Neural-network predictions for materials that may not exist (not calculations)

ML-r²SCAN predicts that SrCdF4 [I41/a, no. 88] has a low-frequency dielectric constant of 13.2.

ML-r2SCAN+U, with HSE06's ε∞ gives Cs3Na2InFe4O10 [Pm, no. 6] a low-frequency dielectric constant of 10.9.

ML-r2SCAN+U and HSE06 gives Sr2CdCuH6O8 [P-1, no. 2] a low-frequency dielectric constant of 8.9.

ML-r²SCAN gives NaHfO(AsO4) [Pna21, no. 33] a low-frequency dielectric constant of 10.9.

ML-r2SCAN and r2SCAN+rVV10 gives AgZnGaSe3 [Cm, no. 8] a low-frequency dielectric constant of 10.3.

ML-r2SCAN+rVV10 and HSE06 gives C16H10Br2F4N2 [P-1, no. 2] a low-frequency dielectric constant of 3.72.

ML-r2SCAN and r2SCAN+rVV10 gives K4MnAs2S8 [P2/c] a low-frequency dielectric constant of 8.2.

ML-r2SCAN+rVV10 gives FrTiPo2 [C2/c] a low-frequency dielectric constant of 8.9.

ML-HSE gives Ca3Al3TaHf2O14 [P321] a low-frequency dielectric constant of 22.3.

ML-r2SCAN and r2SCAN+rVV10 predicts that BaRa2In6Se6S6 [Cm, no. 8] has a low-frequency dielectric constant of 11.8.

ML-r²SCAN predicts that TlY3F10 [Fm-3m, no. 225] has a low-frequency dielectric constant of 11.5.

ML-r²SCAN predicts that ScCeO3 [R3c, no. 161] has a low-frequency dielectric constant of 28.4.

ML-r2SCAN+U and HSE06 predicts that Fe2TiV3(PO4)6 [P1, no. 1] has a low-frequency dielectric constant of 10.6.

ML-r2SCAN and HSE06 predicts that BaCuAs2Se7 [P21/c, no. 14] has a low-frequency dielectric constant of 10.8.

ML-r2SCAN and HSE06 gives Tm2BiIrO8 [Cmmm, no. 65] a low-frequency dielectric constant of 18.0.

ML-r2SCAN+U and HSE06 predicts that GaSnMoO6 [P42nm, no. 102] has a low-frequency dielectric constant of 25.6.